Estimates for ideal, clean interfaces

Formula  Method  Remark  Result
ZrSi2-type HfGe2(010)/anti-ThCr2Si2-type La2BiO2(103) junction  ML-r2SCAN+rVV10  -  work of interfacial separation 1.48 J/m²
rhombohedral Y2C(0001)/hcp Tl(0001) junction  ML-r2SCAN+rVV10  -  work of interfacial separation 1.96 J/m²
WC-type MoP(10-10)/rock-salt HoAs(100) junction  ML-r2SCAN+rVV10  -  work of interfacial separation 1.35 J/m²
Al(111) on CaZrO3(001) (orthorhombic perovskite structure)  ML-r2SCAN+rVV10  this method failed a lab check: a work of adhesion's change between two substrates  work of separation (WoS) 1.16 J/m²
cubic LuNiSb(110)/cubic NaBr(110) junction  ML-r2SCAN+rVV10  -  work of interfacial separation 1.03 J/m²
cubic Fe(100)/cubic Cu3Au(100) junction  ML-r2SCAN+rVV10  -  work of interfacial separation 3.41 J/m²
cubic BaNbO3(100)/fcc Al(100) junction  ML-r2SCAN+rVV10  -  work of interfacial separation 1.64 J/m²
Hf(0001) on YF3(010)  ML-r2SCAN+rVV10  this method failed a lab check: a work of adhesion's change between two substrates  work of separation (WoS) 0.8 J/m²